Estimated by a model fitted to DFT

ZnO, pair made of Nb on the Zn site and Nb on the Zn site | ML-HSE | binding energy (positive if they attract) (Fermi level at mid-gap) -1.86 eV
beta-Ga₂O₃, pair made of a Na interstitial and Zr on the Ga site | ML-estimated HSE | binding energy (positive if they attract) (between neutral defects) -0.34 eV
MgO, pair made of a F interstitial and C on the O site | surrogate HSE | binding energy (positive if they attract) (C_O(+4) + F_i(+1) → C_O–F_i(+5)) 4.02 eV
zircon-type HfSiO₄, pair made of La on the Hf site and As on the Hf site | ML-HSE | binding energy (positive if they attract) (between neutral defects) 3.98 eV
GaN, pair made of a Na interstitial and Li on the Ga site | surrogate HSE (remark: shallow levels aren't counted) | transition level above valence band (+1/0) 0.1 eV
ordered zinc-blende Si₀.₅Ge₀.₅, interstitial Pd diffusion, q=+1 | ML-HSE | migration barrier 0.35 eV
m-HfO₂, pair made of a N interstitial and Mn on the Hf site | surrogate HSE (remark: shallow levels aren't counted) | transition level above valence band (-3/-5) 4.23 eV
alpha-Al₂O₃, pair made of Y on the Al site and Ni on the Al site | ML-estimated HSE | binding energy (positive if they attract) (Ni_Al(-2) + Y_Al(0) → Ni_Al–Y_Al(-2)) 0.33 eV
rutile (TiO₂), pair made of a Cr interstitial and Si on the O site | ML-HSE | binding energy (positive if they attract) (Si_O(+2) + Cr_i(+1) → Si_O–Cr_i(+3)) 0.69 eV
AlN, pair made of the N vacancy and Fe on the Al site | surrogate HSE (remark: shallow levels aren't counted) | transition level below conduction band (0/-1) 1.38 eV
argutite (GeO₂), pair made of Li on the Ge site and B on the Ge site | estimated HSE (remark: shallow levels aren't counted) | transition level above valence band (-2/-3) 1.92 eV
sinoite (Si₂N₂O), pair made of the Si vacancy and Mg on the Si site | ML-HSE | binding energy (positive if they attract) (Mg_Si(-1) + v_Si(+1) → Mg_Si–v_Si(0)) 2.67 eV
bixbyite In₂O₃ (Ia-3), pair made of a H interstitial and K on the In site | estimated HSE | binding energy (positive if they attract) (between neutral defects) 2.7 eV
bixbyite Sc₂O₃, W–vacancy pair moving on the Sc sublattice, q=0 | ML-r²SCAN | migration barrier 3.05 eV
Si, pair made of a Cr interstitial and a Bi substitutional | ML-estimated HSE (remark: shallow levels aren't counted) | transition level above valence band (+2/+1) 0.53 eV
C (Fd-3m), Pt on C's site next to interstitial N | ML-HSE | binding energy (positive if they attract) (Pt_C(-1) + N_i(0) → Pt_C–N_i(-1)) 3.19 eV
3C-SiC, Cl–vacancy pair moving on the Si sublattice, q=-1 | ML-estimated r²SCAN | migration barrier 4.55 eV
GaAs, pair made of Ga on the As site and C on the As site | estimated HSE | binding energy (positive if they attract) (Fermi level at the conduction band's bottom) -0.47 eV
alpha-quartz SiO2 (P3221), Al on Si's site next to interstitial Fe | ML-estimated HSE | binding energy (positive if they attract) (between neutral defects) 4.44 eV
ordered Hf₀.₅Zr₀.₅O₂ (Pc), pair made of the Hf vacancy and La on the Zr site, atomically ordered alloy | ML-HSE | binding energy (positive if they attract) (La_Zr(+1) + v_Hf(0) → La_Zr–v_Hf(+1)) 1.62 eV
Ge, pair made of a native Ge interstitial and a Ti substitutional | ML-estimated HSE | binding energy (positive if they attract) (Ti_Ge(0) + Ge_i(+2) → Ti_Ge–Ge_i(+2)) 0.76 eV
m-ZrO₂, pair made of a K interstitial and Ba on the Zr site | ML-predicted HSE (remark: shallow levels aren't counted) | transition level above valence band (+1/-1) 1.45 eV
rhombohedral LaAlO3 (R-3c), Y on Al's site next to a vacancy of Al | surrogate HSE | binding energy (positive if they attract) (Y_Al(0) + v_Al(-3) → Y_Al–v_Al(-3)) 0.26 eV
InGaZnO₄ (P2/m), pair made of the In vacancy and Be on the Ga site, atomically ordered alloy | ML-predicted HSE | binding energy (positive if they attract) (Fermi level at the valence band's top) 0.95 eV
InP, pair made of Ti on the In site and O on the P site | ML-estimated HSE | binding energy (positive if they attract) (O_P(0) + Ti_In(0) → O_P–Ti_In(0)) 0.61 eV
molybdenite (MoS₂) (P6₃/mmc), pair made of a Cl interstitial and P on the S site | ML-estimated HSE | binding energy (positive if they attract) (between neutral defects) 1.93 eV
GaSb, pair made of a Cu interstitial and Ge on the Ga site | ML-HSE | binding energy (positive if they attract) (Fermi level at mid-gap) -0.23 eV
zinc-blende ZnS (F-43m), interstitial N next to interstitial O | surrogate HSE | binding energy (positive if they attract) (between neutral defects) 0.9 eV
GaP, pair made of C on the P site and C on the P site | ML-HSE | binding energy (positive if they attract) (C_P(-1) + C_P(-1) + 3 h⁺ → C_P–C_P(+1)) 0.97 eV
zinc-blende BAs, Mn–vacancy pair moving on the B sublattice, q=-1 | estimated r²SCAN | migration barrier 3.49 eV
h-BN, pair made of Sc on the B site and Ge on the B site | estimated HSE | binding energy (positive if they attract) (Fermi level at the conduction band's bottom) 0.26 eV
ceria (CeO₂) (Fm-3m), pair made of a Mn interstitial and Mg on the Ce site | surrogate HSE (remark: shallow levels aren't counted) | transition level above valence band (+4/+3) 0.83 eV